ML-r2SCAN+U gives Tl4Ca2O7 (C2/m) an effective hole mass of 1.8 m_0. ML-r2SCAN+rVV10 gives Ca$_{2}$SiO$_{4}$(010) covered by BiNbO$_{4}$(010), coincidence cell 2 (remark: this method failed a lab check) a work per unit area to separate the interface into two free surfaces of 1.3 J/m^2.